* AlBa₃BrHNO₃ in Pnma: ML-r2SCAN+rVV10 formation energy -2.44 eV/atom
* Bi₂PaRb₂S₆ in C2/m: ML-r2SCAN+rVV10 formation energy -1.22 eV/atom
* AlGe₂Sb in R3m: ML-r2SCAN+rVV10 formation energy -0.06 eV/atom
* Tl2MnZr2S6 in C2/m: ML-r2SCAN+rVV10 formation energy -1.34 eV/atom
* CsSc5S8 in C2/m: ML-HSE06+D3 formation energy -2.14 eV/atom
* CuGdO₂ in I4₁/amd: ML-DFT-r2SCAN formation energy -2.44 eV/atom
* Cs₂Rb₄Se₃Te₆Ti₃ in I4̄: ML-DFT-HSE06 formation energy -1.19 eV/atom
* YZnSi2 in Cmcm: ML-DFT-r2SCAN formation energy -0.42 eV/atom
* AgAuCr₂Te₈ in P222₁: ML-r2SCAN+rVV10 formation energy -0.17 eV/atom
* CaIrGe2 in Immm: ML-DFT-r2SCAN formation energy -0.66 eV/atom
* Ge₂K₂Rb in I4/mmm: ML-r2SCAN+rVV10 formation energy -0.16 eV/atom
* Ba3SrS in Pm-3m: ML-r2SCAN+rVV10 formation energy -0.91 eV/atom
* Al₂FeO₁₂Si₂Sr₂ in Pm: ML-DFT-r2SCAN formation energy -2.73 eV/atom
* V6AlSb in Pm-3: ML-DFT-r2SCAN formation energy -0.19 eV/atom
* GeNa₂NpO₆ in P4₂/m: ML-DFT-r2SCAN formation energy -2.43 eV/atom
* AlCdNSe in R3m: ML-DFT-HSE06 formation energy -0.72 eV/atom